{"formula": "amorphous Te35Ga56Se9", "xc": "ML-r²SCAN+D3", "remark": "a learned potential made the glass", "predicted electronic band gap ignoring tail states [eV]": 1.47}
{"formula": "amorphous Al63La25Si12 oxide", "xc": "ML-DFT (r2SCAN)", "remark": "a learned potential made the glass", "predicted electronic gap counting tail states [eV]": 4.23}
{"formula": "amorphous Se79Y21 oxide", "xc": "ML-DFT (r2SCAN)", "remark": "a learned potential made the glass", "predicted electronic gap counting tail states [eV]": 3.26}
{"formula": "non-crystalline TeO2–La2O3 (79.5 mol% TeO2, 20.5 mol% La2O3)", "xc": "ML-DFT (r2SCAN)", "remark": "a learned potential made the glass", "predicted electronic gap counting tail states [eV]": 2.75}
{"formula": "non-crystalline Ge17Sb13Se70 (at.%)", "xc": "ML-hybrid DFT (HSE06)", "remark": "a learned potential made the glass", "predicted electronic band gap ignoring tail states [eV]": 2.14}
{"formula": "amorphous Ta16Ge19S65", "xc": "ML-r²SCAN+D3", "remark": "a learned potential made the glass", "predicted electronic band gap ignoring tail states [eV]": 2.03}
{"formula": "non-crystalline Ge19Si14Te24Se43 (at.%)", "xc": "ML-r²SCAN+D3", "remark": "a learned potential made the glass", "predicted electronic band gap ignoring tail states [eV]": 1.43}
{"formula": "non-crystalline Ga12Ge31Te15Se42 (at.%)", "xc": "ML-hybrid DFT (HSE06)", "remark": "a learned potential made the glass", "predicted electronic band gap ignoring tail states [eV]": 1.82}